compound & symmetry & functional & ρλ product along the least favorable axis [×10⁻¹⁶ Ω m²] \\
\hline
Ni7Be4Pb & P4mm & ML-DFT (r2SCAN) & 20 \\
NiRu3As4 & Pm & ML-DFT (r2SCAN) & 44 \\
monoclinic Hf$_{2}$Zr$_{2}$Ti$_{3}$ intermetallic & C2/m & ML-DFT (r2SCAN) & 19 \\
ZrCo2SiC & R3m & ML-DFT (r2SCAN) & 39 \\
trigonal Y$_{22}$Sc$_{7}$Zn$_{4}$Sn$_{14}$ intermetallic & P$\bar{3}$m1 & ML-DFT (r2SCAN) & 62 \\
monoclinic Bi2 S1 Se3 Y6 & C2/m & ML-r2SCAN+rVV10 & 42 \\
trigonal Ag4 As3 Hg1 Mg1 Na1 & P$\bar{3}$1m & ML-DFT (r2SCAN) & 113 \\
orthorhombic TaTi$_{5}$Fe$_{10}$Mo intermetallic & Pbam & ML-DFT (r2SCAN) & 20 \\
trigonal Sr$_{2}$FeRuGa$_{6}$ intermetallic & P$\bar{3}$m1 & ML-DFT (r2SCAN) & 56 \\
tetragonal Sr$_{12}$TiZn$_{3}$ intermetallic & P4/mmm & ML-DFT (r2SCAN) & 72 \\
CaY4Ag5 & P4/mmm & ML-DFT (r2SCAN) & 21 \\
monoclinic Pd$_{3}$In$_{2}$Sb$_{2}$ (palladium indium antimonide) & C2/m & ML-DFT (r2SCAN) & 22 \\
tetragonal DyZrIr$_{2}$ intermetallic & P4/mmm & ML-DFT (r2SCAN) & 16 \\
tetragonal As1 Cu7 Mn1 Pd7 & P4/mmm & ML-DFT (r2SCAN) & 20 \\
tetragonal Nb$_{4}$MoSn$_{2}$Si (niobium molybdenum tin silicide) & I4/mcm & ML-DFT (r2SCAN) & 20 \\
hexagonal HfRh$_{5}$ intermetallic & P6/mmm & ML-DFT (r2SCAN) & 9 \\
orthorhombic BaNi$_{5}$B$_{2}$ (barium nickel boride) & Immm & ML-DFT (r2SCAN) & 27 \\
rhombohedral Al1 Cr8 Sb1 Se12 & R3m & ML-DFT (r2SCAN) & 115 \\
tetragonal SrYPt$_{4}$P$_{4}$ (strontium yttrium platinum phosphide) & P4/mmm & ML-DFT (r2SCAN) & 28 \\
Mn5FeIr6 & Cmmm & ML-DFT (r2SCAN) & 17 \\
monoclinic Ni$_{3}$Pd$_{4}$ intermetallic & C2/m & ML-DFT (r2SCAN) & 11 \\
monoclinic Zn$_{5}$In$_{2}$Al intermetallic & Cm & ML-DFT (r2SCAN) & 11 \\
tetragonal NiPd$_{3}$As$_{8}$ (nickel palladium arsenide) & P4/m & ML-DFT (r2SCAN) & 38 \\
tetragonal Sc$_{3}$Re$_{4}$ intermetallic & I4/mmm & ML-DFT (r2SCAN) & 34 \\
orthorhombic Sr$_{2}$CuBi$_{9}$Ru$_{2}$ intermetallic & P2$_{1}$2$_{1}$2$_{1}$ & ML-r2SCAN+rVV10 & 58 \\
tetragonal Sc$_{2}$Rh$_{3}$ZnSi$_{4}$ (scandium rhodium zinc silicide) & P$\bar{4}$m2 & ML-DFT (r2SCAN) & 22 \\
orthorhombic Hf$_{2}$Rh$_{2}$Pt intermetallic & Immm & ML-DFT (r2SCAN) & 17 \\
NiCuGaAl & Ima2 & ML-DFT (r2SCAN) & 14 \\
monoclinic As1 Au2 S4 Zn1 & P2$_{1}$/c & ML-DFT (r2SCAN) & 132 \\
monoclinic SrZn$_{7}$Ga$_{5}$ intermetallic & P2/m & ML-DFT (r2SCAN) & 18 \\
tetragonal Al5 In3 La1 Mg8 Ti4 & I4/mmm & ML-DFT (r2SCAN) & 67 \\
SiTiNi6 & P-6m2 & ML-DFT (r2SCAN) & 38 \\